Estimated by a model fitted to DFT

ML-predicted r²SCAN+rVV10 run on Pnnm Pd2B(110) on Fm-3m PbTe(100) (remark: this method failed a lab check: work of separation) finished: ideal work of separation = 1.29 J/m2
ML-predicted r²SCAN+rVV10 run on P-3m1 CaI2(0001) on Fm-3m ThO2(111) finished: ideal work of separation = 0.26 J/m2
ML-predicted r²SCAN+rVV10 run on film of Fm-3m GeTe (111) on Pm-3m BaZrO3 (100) finished: ideal work of separation = 0.74 J/m2
ML-predicted r²SCAN+rVV10 run on film of Fd-3m LiZn (100) on P4/nmm PrOI (001) (remark: this method failed a lab check: work of separation) finished: ideal work of separation = 0.29 J/m2
ML-predicted r²SCAN+rVV10 run on film of P63mc BeO (10-10) on R-3m MgCN2 (01-12) finished: ideal work of separation = 0.52 J/m2
ML-predicted r²SCAN+rVV10 run on film of Fm-3m Ir2P (110) on I4/mcm TiSb2 (110) finished: ideal work of separation = 2.77 J/m2
ML-predicted r²SCAN+rVV10 run on P63/mmc Cd(0001) on Pmmn Cu3Al(100) finished: ideal work of separation = 1.72 J/m2
ML-predicted r²SCAN+rVV10 run on film of I4/mcm Ni2B (211) on Fm-3m Pt (110) finished: ideal work of separation = 4.18 J/m2
ML-predicted r²SCAN+rVV10 run on film of I4/mmm VNi3 (112) on Pm-3n Nb3Pt (110) finished: ideal work of separation = 4.56 J/m2
ML-predicted r²SCAN+rVV10 run on film of Pnnm FeAs2 (101) on P4mm PbTiO3 (210) finished: ideal work of separation = 1.15 J/m2
ML-predicted r²SCAN+rVV10 run on I4/mmm MoSi2(001) on P213 RhSi(100) finished: ideal work of separation = 3.29 J/m2
ML-predicted r²SCAN+rVV10 run on F-43m NiMnSb(111) on Fm-3m VH2(111) finished: ideal work of separation = 2.57 J/m2